Estimates, from a fitted model

For each compound: ML-estimated band gap [eV]; ML-estimated elastic modulus E [gigapascals]; ML-estimated enthalpy of formation [eV/at.]
Rb2VAgCl6 = 2.3, 25.8, -1.70
Cu1.6Li0.4SnS3 = 1.3, 63, -0.56
HoS0.7O0.3I = 3.5, 42.5, -2.35
BiSBr0.06Cl0.94 = 1.9, 37.1, -0.70
RbV2NO7 = 2.5, 45.4, -1.89
KNd9(Cd2Se9)2 = 1.9, 56, -1.74
Eu1.9Lu0.1O3 = 4.2, 146, -3.48
BaVNO2 = 2.0, 77, -2.32
Bi1.1Sb0.9YO4Cl = 2.3, 96, -2.21
Ba2.97Eu0.03Al2O6 = 5.2, 107, -3.31
BaPr2NiS5 (I4/mcm, tetragonal) = 1.2, 84, -1.96
Ba1.8Zn1.2V2O8 = 3.3, 83, -2.71
Cs3Tl2Cl8.82O0.18 = 2.8, 13.8, -1.52
Y6Co(SnS7)2 = 1.4, 77, -1.73
CsTaF4 = 2.1, 43.3, -3.08
BaSb = 0.49, 42.9, -1.13
Ca4GeO6 = 5.0, 138, -3.02
Sn0.15Te0.1Pb0.85Se0.9 = 0.11, 65, -0.47
Cd0.98Zn0.02Te = 1.5, 38.4, -0.51
ZrS1.9Te0.1 = 1.4, 60, -1.73
Mn3Ta1.7Nb0.3O8 (I41/a, tetragonal) = 2.9, 158, -2.62
Eu3TaP3O = 0.70, 95, -1.77
Ag0.8Tl0.2O = 1.1, 52, -0.24
Ga0.938In0.062As0.14Sb0.86 = 0.63, 80, -0.22
RbInZnS3 = 3.1, 39.5, -1.10
SbSnI = 1.1, 33.5, -0.27
VHgO3 = 2.2, 89, -1.77
scandium carbonate = 5.8, 85, -2.38
K2Ta4S11 = 1.3, 45.2, -1.18
CuH6RuO6 = 2.4, 63, -0.99
Li2Ga2Sn0.95Ge0.05S6 (Cc) = 3.2, 47.7, -1.00
K3Nb3Ti2S13 (P-62m, hexagonal) = 1.0, 47.6, -1.31